{"formula": "tetragonal Bi51Dy4Sb3Se13", "sg": "P4mm, tetragonal", "xc": "ML-r²SCAN", "elastic constant (C44) [GPa]": 17.5}
{"formula": "rhombohedral Au4CuNi2", "sg": "R-3m, rhombohedral", "xc": "ML-r²SCAN", "elastic constant (C44) [GPa]": 34.9}
{"formula": "orthorhombic Ta2ZnTe4", "sg": "Imm2, orthorhombic", "xc": "ML-r²SCAN", "elastic constant (C44) [GPa]": 26.9}
{"formula": "orthorhombic PtSbSe", "sg": "Pmn21, orthorhombic", "xc": "ML-r²SCAN", "elastic constant (C44) [GPa]": 29.7}
{"formula": "orthorhombic Ba2Fe4CGa3", "sg": "Amm2, orthorhombic", "xc": "ML-r²SCAN", "elastic constant (C44) [GPa]": 34.4}
{"formula": "tetragonal Sc7Sr6S16F", "sg": "I-42d, tetragonal", "xc": "ML-r²SCAN", "elastic constant (C44) [GPa]": 29.1}
{"formula": "monoclinic AgEu3Ge", "sg": "C2/m, monoclinic", "xc": "ML-r²SCAN", "elastic constant (C44) [GPa]": 19.3}
{"formula": "monoclinic Nb7SiSbH22CN3", "sg": "P21/m, monoclinic", "xc": "ML-r²SCAN+rVV10", "elastic constant (C44) [GPa]": 28.3}
{"formula": "monoclinic Zn11MnZr", "sg": "C2/m, monoclinic", "xc": "ML-r²SCAN", "elastic constant (C44) [GPa]": 75.4}
{"formula": "monoclinic Pd8WSi2", "sg": "C2/m, monoclinic", "xc": "ML-r²SCAN", "elastic constant (C44) [GPa]": 73.5}
{"formula": "monoclinic SnCo2MnC", "sg": "C2/m, monoclinic", "xc": "ML-r²SCAN", "elastic constant (C44) [GPa]": 73.7}
{"formula": "rhombohedral Sn3BiSe6", "sg": "R-3, rhombohedral", "xc": "ML-r²SCAN+U", "elastic constant (C44) [GPa]": 11.1}
{"formula": "monoclinic Ge4H8Y2O6U", "sg": "C2/c, monoclinic", "xc": "ML-r²SCAN+rVV10", "elastic constant (C44) [GPa]": 20.8}
{"formula": "orthorhombic Ir3Mo2V", "sg": "Cmmm, orthorhombic", "xc": "ML-r²SCAN", "elastic constant (C44) [GPa]": 212.1}
{"formula": "cubic RuIn6Ce3", "sg": "Pm-3m, cubic", "xc": "ML-r²SCAN", "elastic constant (C44) [GPa]": 40.2}
{"formula": "hexagonal Ir4RhLa2Ge3", "sg": "P-6m2, hexagonal", "xc": "ML-r²SCAN", "elastic constant (C44) [GPa]": 59.5}
{"formula": "tetragonal PtGd2BaO5", "sg": "P4/mbm, tetragonal", "xc": "ML-r²SCAN", "elastic constant (C44) [GPa]": 54.9}
{"formula": "orthorhombic Cu4LuF7", "sg": "Imm2, orthorhombic", "xc": "ML-r²SCAN", "elastic constant (C44) [GPa]": 9.4}
{"formula": "rhombohedral Pt7Ce3B2", "sg": "R-3m, rhombohedral", "xc": "ML-r²SCAN", "elastic constant (C44) [GPa]": 57.7}
{"formula": "Nb2Mo8Mn", "sg": "C2/m", "xc": "ML-r²SCAN", "elastic constant (C44) [GPa]": 92.5}
{"formula": "orthorhombic MgLa5Te4", "sg": "Pnc2, orthorhombic", "xc": "ML-r²SCAN+rVV10", "elastic constant (C44) [GPa]": 23.5}
{"formula": "cubic AlCo6La12", "sg": "Im-3, cubic", "xc": "ML-r²SCAN", "elastic constant (C44) [GPa]": 14.1}
{"formula": "tetragonal NiCs2Se16", "sg": "P4212, tetragonal", "xc": "ML-r²SCAN+rVV10", "elastic constant (C44) [GPa]": 7.7}
{"formula": "rhombohedral Sc7Ti14Si28Ni6Ge5", "sg": "R-3m, rhombohedral", "xc": "ML-r²SCAN", "elastic constant (C44) [GPa]": 90.0}
{"formula": "Sr5MnGa2", "sg": "I4/mcm", "xc": "ML-r²SCAN", "elastic constant (C44) [GPa]": 17.7}
{"formula": "monoclinic CrZn2Sc3Y6S6O12", "sg": "P21/c, monoclinic", "xc": "ML-r²SCAN", "elastic constant (C44) [GPa]": 55.5}
{"formula": "orthorhombic WSc2MnO8", "sg": "Cmmm, orthorhombic", "xc": "ML-r²SCAN+U", "elastic constant (C44) [GPa]": 90.3}
{"formula": "cubic Rh2Cu", "sg": "Fd-3m, cubic", "xc": "ML-r²SCAN", "elastic constant (C44) [GPa]": 127.5}
{"formula": "Cu15Si5Mo16Rh4", "sg": "P4/mmm", "xc": "ML-r²SCAN", "elastic constant (C44) [GPa]": 115.9}
{"formula": "LiSO3F", "sg": "P21/c", "xc": "ML-r²SCAN", "elastic constant (C44) [GPa]": 10.8}
{"formula": "trigonal AgLiI2", "sg": "P3m1, trigonal", "xc": "ML-r²SCAN+rVV10", "elastic constant (C44) [GPa]": 2.2}
{"formula": "Sr2Ga3CoSiPd6", "sg": "P3m1", "xc": "ML-r²SCAN", "elastic constant (C44) [GPa]": 29.8}